Predictions of a model fitted to DFT for real and hypothetical materials (not calculations).

Calculations on the (01-12) surface of Ga15Al16Si2P31 in R3m with ML-r²SCAN yield a surface formation energy of 1.1 J/m^2.

Calculations on the crystalline VWC2/a-HfO2 interface with ML-r²SCAN (remark: a learned potential made the glass; this method failed a lab check) yield a WF_eff of 4.4 eV.

With ML-r²SCAN with hybrid band edges, we obtain for a-Zr0.8Al0.2O1.9 on a monolayer MoS2 substrate (remark: a learned potential made the glass; this method failed a lab check) a conduction band offset (Zr0.8Al0.2O1.9 minus MoS2) of 2.0 eV.

Calculations on TlCu2TaO4 in P3m1 with ML-r²SCAN yield a high-frequency dielectric constant ε_∞ (r2SCAN) of 6.2.

Calculations on the (21-31) surface of indium aluminum sulfide (In3AlS6) in R-3 (from the bulk band edges) with ML-r²SCAN yield an ionisation energy of 6.7 eV.

Calculations on neutral V_{C} in lutetium hafnium carbide (LuHfC2) in I41/amd (C-rich) with ML-r²SCAN yield a formation energy E_f of -0.1 eV.

With an ML model of a dielectric-dependent hybrid+SOC, we obtain for the interface of BaTiO3 with Ba0.5Sr0.5ZrO3, pseudomorphic on BaSnO3(001) (remark: this method failed a lab check) a hole barrier from BaTiO3 into Ba0.5Sr0.5ZrO3 of 0.8 eV.

With ML-r²SCAN+U, we obtain for MnCo(P2O7)2 in P1 a conduction-band effective mass of 5 m_0.

With ML-HSE, we obtain for Sc2SClF7(100) surface in Pna21 (from the bulk band edges) an ionisation energy of 8.3 eV.

With ML-r²SCAN and HSE06, we obtain for Sr2CuSeO6 in I4/m a high-frequency dielectric constant of 4.2.

Calculations on the Nb-V-Ir-Rh compound Nb6V9IrRh2 in P321 with ML-r²SCAN yield an electron-phonon resistivity at 300 K of 32 μΩ cm.

With ML-DD-RSH-CAM with spin-orbit coupling, we obtain for Zn9Si5Ru4O29 in Amm2 a predicted electronic band gap of 3.4 eV.

With ML-HSE, we obtain for amorphous Y0.38Si0.35La0.27O1.675 (remark: a learned potential made the glass) a predicted electronic band gap taking tail states into account of 5.5 eV.

Calculations on amorphous SiO2/HfO2 with an oxide layer of 75% In and 25% Gd with ML-r²SCAN (remark: a learned potential made the glass; this method failed a lab check; the HfO2 is largely crystalline) yield a threshold voltage shift of -0.22 V.

With ML-r²SCAN, we obtain for the Zr-Pd-Cu compound Zr2PdCu3 in Cm a shear modulus of 41 GPa.

With ML-r²SCAN+rVV10, we obtain for bilayer NbOsS4 (remark: this method failed a lab check) a work of separation of 0.37 J/m^2.

With ML-r²SCAN+rVV10, we obtain for bilayer NbOsSe4 (remark: this method failed a lab check) a work of separation of 0.37 J/m^2.

Calculations on the Fm-3m NaCl(100)/P-3m1 CaZn2P2(0001) heterointerface with ML-r²SCAN+rVV10 with HSE06 band edges yield a hole barrier from NaCl into CaZn2P2 of -3.8 eV.

With ML-r²SCAN+rVV10, we obtain for amorphous Si0.69Al0.19Zr0.12O1.905 (remark: a learned potential made the glass) an elastic modulus (E) of 73 GPa.

With ML-r²SCAN, we obtain for CaY14HfON15 in P4/mmm a formation energy from the elements of -2.1 eV per atom.

Calculations on Si(PO4)F in Pnma with ML-r²SCAN yield a conduction-band effective mass of 0.5 m_0.

Calculations on bismuth sulfide (Bi3S5) in R-3m with ML-HSE yield a predicted electronic band gap of 0.0 eV.

Calculations on the (101) surface of strontium gadolinium iron sulfide (SrGd2FeS5) in I4/mcm with ML-RPBE yield a RPBE adsorption energy of O of 0.2 eV.

With ML-HSE, we obtain for H_{i} in NbSBr3 in P2/c (remark: further charges may be stable) an acceptor ionization energy (0/-) of 1.4 eV.